# Estimates from a network trained on simulations for real and hypothetical materials (not simulated directly)

| Formula | Space group | System | Functional | Remark | Result |
|---|---|---|---|---|---|
| orthorhombic KZn4P3 | #63 | Si_P center | ML-r²SCAN with HSE06 band edges | further charges may be stable | (0/1−) CTL above the VBM 0.04 eV |
| cubic Rb2WO3(PoO3) | #198 | (110) face | ML-r2SCAN meta-GGA | - | valence band maximum below the vacuum level 6.05 eV |
| film of BiOF (001) (P4/nmm) on KYS2 (0001) (R-3m), lattice match 2 | - | - | ML-r²SCAN+rVV10 with HSE06 band edges | - | band offset VBM(BiOF) − VBM(KYS2) -3.80 eV |
| Zr0.44Co0.29P0.27 amorphous alloy | - | - | ML-r2SCAN meta-GGA | a learned potential made the glass | mass density ρ_m 6.70 g cm⁻³ |
| hexagonal TlRa3N3 | #176 | - | ML-r2SCAN meta-GGA | - | estimated bandgap 0.10 eV |
| BaMoO4 (001) (I4_1/a) contacted by Yb (100) (Fm-3m) | - | - | ML-r²SCAN+rVV10 with HSE06 band edges | this method failed a lab check | barrier height Φ_Bn 0.51 eV |
| Sr0.5Ca0.5Zr0.5Ti0.5O3/BiScxIn1−xO3 (x = 0.25) heterojunction, (001) orientation, at the in-plane lattice constant of AgTaO3 | - | - | an ML model of a dielectric-dependent hybrid+SOC | this method failed a lab check | band offset CBM(BiSc0.25In0.75O3) − CBM(Sr0.5Ca0.5Zr0.5Ti0.5O3) 0.13 eV |
| rhombohedral CaFe2O(AlO3)2 | #155 | - | ML-r²SCAN+U | - | elastic shear modulus 29.2 GPa |